# Properties predicted by machine learning for materials that may not exist (not first-principles results)

cubic Fe<sub>3</sub>In<sub>5</sub>O<sub>12</sub> (Ia-3d) by ML-DFT (r2SCAN) → electronic part of the relative permittivity (ε<sub>el</sub>) 4.91
monoclinic C<sub>5</sub>H<sub>7</sub>BClNO<sub>2</sub> (Pc), neutral C vacancy, C-rich by ML-r2SCAN+rVV10 → E<sub>form</sub> 0.45 eV
cubic TiW (100) [bcc (100)]/tetragonal BaSrTi<sub>2</sub>O<sub>6</sub> (110) [perovskite (100)] by ML-r2SCAN+rVV10 with HSE06 band edges (remark: this method failed a lab check) → electron Schottky barrier 0.22 eV
Hf on 3C-SiC(001) by ML-r2SCAN with HSE06 band edges (remark: this method failed a lab check) → electron Schottky barrier 0.25 eV
monoclinic SrBi<sub>2</sub>O<sub>4</sub> (100)/rhombohedral RbErS<sub>2</sub> (10-14) by ML-r2SCAN+rVV10 with HSE06 band edges (remark: 4f levels left out) → valence-band edge of the film above that of the substrate -0.78 eV
trigonal Ti<sub>2</sub>Hg<sub>4</sub>N (P-3m1) by ML-DFT (PBEsol) → resistivity ρ at 300 K 23.1 uOhm cm
YNiSi (P4/nmm), (210) surface by ML-DFT (r2SCAN) → meta-GGA (r2SCAN) adsorption energy for *F -2.49 eV
tetragonal Ra<sub>2</sub>ZrTiO<sub>6</sub> (I4mm), diffusion of interstitial Ra, ion charge: 2, path: the easiest by ML-r2SCAN on a learned potential's paths → migration barrier 0.01 eV
Hf12MnFeN5 (R-3) by ML-DFT (r2SCAN) → formation energy -1.01 eV/atom
monoclinic antimony telluride (Sb<sub>2</sub>Te<sub>3</sub>) (C2/m), (10-1) slab by ML-r2SCAN+rVV10 → surface formation energy 0.24 J/m²
monoclinic Ca<sub>4</sub>BiO(BO<sub>3</sub>)<sub>3</sub> (Cm) by ML-r2SCAN+rVV10 → conduction-band effective mass 1.70 m0
rhombohedral CMgO<sub>3</sub> (R-3c), C/Mg site exchange, charge: 0 by ML-r2SCAN+U → formation energy of a pair of neighbouring anti-site defects 6.22 eV
orthorhombic AcTaIr<sub>2</sub>Sb<sub>2</sub> (Pmn2<sub>1</sub>) by ML-DFT (r2SCAN) (remark: without LO-TO splitting) → highest optical phonon frequency at Γ 214 1/cm
monoclinic Sr<sub>3</sub>Lu<sub>3</sub>Ag<sub>3</sub>Sn<sub>2</sub>S<sub>11</sub> (Cm), neutral Ag vacancy, Ag-rich by ML-DFT (r2SCAN) → E<sub>form</sub> 0.27 eV
orthorhombic Pt<sub>5</sub>Co<sub>9</sub>NiSi<sub>5</sub> (Imm2), (010) slab by ML-RPBE → E<sub>ads</sub>(H) from RPBE -0.37 eV
face-centered cubic Pt (110)/monoclinic PbTi<sub>3</sub>O<sub>7</sub> (100) by ML-r2SCAN+rVV10 with HSE06 band edges (remark: this method failed a lab check) → electron Schottky barrier 1.24 eV
bilayer TiNBr by ML-r2SCAN+rVV10 (remark: this method failed a lab check) → ideal work of separation 0.245 J/m²
amorphous Sb48Se47S5 by ML-DFT (r2SCAN) (remark: a learned potential made the glass) → total dielectric constant (electronic + ionic) 29.8
Sb (0001) on an Al<sub>2</sub>O<sub>3</sub> (01−12) (corundum type) substrate by ML-r2SCAN+rVV10 with HSE06 band edges → electron Schottky barrier 4.69 eV
orthorhombic Y<sub>3</sub>Au<sub>2</sub>Al<sub>7</sub> (Cmmm) by ML-DFT (r2SCAN) → ω<sub>p</sub> 4.07 eV
rhombohedral NaHF<sub>2</sub> (01-12)/orthorhombic Al<sub>2</sub>TiO<sub>5</sub> (010) by ML-r2SCAN+rVV10 with HSE06 band edges → valence-band edge of the film above that of the substrate -2.68 eV
TeO2 (P-421m), O migration by the vacancy mechanism, charge: -2, path: the easiest by ML-r2SCAN on a learned potential's paths → migration barrier 0.52 eV
Ti<sub>0.8</sub>La<sub>0.2</sub>O<sub>x</sub> glass by ML-DFT (r2SCAN) (remark: a learned potential made the glass) → total dielectric constant (electronic + ionic) 30.0
monoclinic Th<sub>3</sub>TeO<sub>8</sub> (Cm), Br on the O site by ML-r2SCAN with HSE06 band edges (remark: further charges may be stable) → (+/0) level relative to the valence band maximum 2.63 eV